Neural-network predictions (not first-principles results)

| formula | functional | remark | result |
|---|---|---|---|
| Pnma Sb2Se3(100) on P3221 SiO2(01-11) | ML-r2SCAN+rVV10 with HSE06 band edges | - | conduction band offset of Sb2Se3 with respect to SiO2 -3.26 eV |
| orthorhombic SrSi6N8(110)/InAsSe3(001) [Pnma] | ML-r2SCAN+rVV10 with HSE06 band edges | - | conduction band offset of SrSi6N8 with respect to InAsSe3 2.71 eV |
| cubic FeS2(100)/rhombohedral Bi2Te3(0001) | ML-r2SCAN+rVV10 with HSE06 band edges | - | conduction band offset of FeS2 with respect to Bi2Te3 1.29 eV |
| F-43m GaAs(110) on I-42d AgInS2(110) | ML-r2SCAN+rVV10 with HSE06 band edges | - | conduction band offset of GaAs with respect to AgInS2 0.77 eV |
| I-42d ZnCN2(110) on Fm-3m NaCl(110) | ML-r2SCAN+rVV10 with HSE06 band edges | - | conduction band offset of ZnCN2 with respect to NaCl -0.43 eV |
| C2/c Ta2O5(110) on P63/m LaBr3(10-11) | ML-r2SCAN+rVV10 with HSE06 band edges | - | conduction band offset of Ta2O5 with respect to LaBr3 0.31 eV |
| orthorhombic TcP3(100)/trigonal CaZn2P2(0001) | ML-r2SCAN+rVV10 with HSE06 band edges | - | conduction band offset of TcP3 with respect to CaZn2P2 -0.76 eV |
| zircon-type HfSiO4(110)/tetragonal InGaSb2(100) [zincblende (110)] | ML-r2SCAN+rVV10 with HSE06 band edges | - | conduction band offset of HfSiO4 with respect to InGaSb2 2.51 eV |
| Ia-3 In2O3(100) on Fm-3m NaI(110) | ML-r2SCAN+rVV10 with HSE06 band edges | - | conduction band offset of In2O3 with respect to NaI -3.03 eV |
| PuBr3-type DyCl3(021)/orthorhombic MgGeN2(010) | ML-r2SCAN+rVV10 with HSE06 band edges | 4f levels left out | conduction band offset of DyCl3 with respect to MgGeN2 -0.62 eV |
| 6H SiC(0001)A/orthorhombic CaH2(001) | ML-r2SCAN+rVV10 with HSE06 band edges | - | conduction band offset of SiC with respect to CaH2 0.25 eV |
| cubic SiGe(110)/rhombohedral Sr2NBr(10-14) | ML-r2SCAN+rVV10 with HSE06 band edges | - | conduction band offset of SiGe with respect to Sr2NBr -0.85 eV |
| tetragonal AgInSe2(110)/trigonal SiO2(10-10) | ML-r2SCAN+rVV10 with HSE06 band edges | - | conduction band offset of AgInSe2 with respect to SiO2 -3.74 eV |
| fluorite ThO2(111)/cubic Li2Te(111) | ML-r2SCAN+rVV10 with HSE06 band edges | - | conduction band offset of ThO2 with respect to Li2Te 0.53 eV |
| cubic SrF2(110)/tetragonal AgTaF6(001) | ML-r2SCAN+rVV10 with HSE06 band edges | - | conduction band offset of SrF2 with respect to AgTaF6 2.57 eV |
| cubic Li2S(111)/trigonal La2O3(0001) | ML-r2SCAN+rVV10 with HSE06 band edges | - | conduction band offset of Li2S with respect to La2O3 -0.13 eV |
| tetragonal Si3Ge(110) [diamond structure (100)]/rhombohedral Al2O3(01-12) | ML-r2SCAN+rVV10 with HSE06 band edges | - | conduction band offset of Si3Ge with respect to Al2O3 -2.84 eV |
| F-43m YNiBi(110) on Cmcm MgTi2O5(001) | ML-r2SCAN+rVV10 with HSE06 band edges | - | conduction band offset of YNiBi with respect to MgTi2O5 -0.29 eV |
| cubic GeTe(111)/olivine-type Ca2GeO4(100) | ML-r2SCAN+rVV10 with HSE06 band edges | - | conduction band offset of GeTe with respect to Ca2GeO4 -1.42 eV |
| P3121 GaPO4(0001) on I-42d CuGaS2(101) | ML-r2SCAN+rVV10 with HSE06 band edges | - | conduction band offset of GaPO4 with respect to CuGaS2 1.56 eV |
| orthorhombic SrZrO3(010)/trigonal Te(10-10) | ML-r2SCAN+rVV10 with HSE06 band edges | - | conduction band offset of SrZrO3 with respect to Te 2.39 eV |
| tetragonal CuGaSe2(110)/orthorhombic ZrGeTe4(010) | ML-r2SCAN+rVV10 with HSE06 band edges | - | conduction band offset of CuGaSe2 with respect to ZrGeTe4 0.26 eV |
| cubic HfO2(110)/rhombohedral RbLaSe2(10-14) | ML-r2SCAN+rVV10 with HSE06 band edges | - | conduction band offset of HfO2 with respect to RbLaSe2 0.69 eV |
| P213 ZrOS(110) on P3221 SiO2(10-10) | ML-r2SCAN+rVV10 with HSE06 band edges | - | conduction band offset of ZrOS with respect to SiO2 -2.25 eV |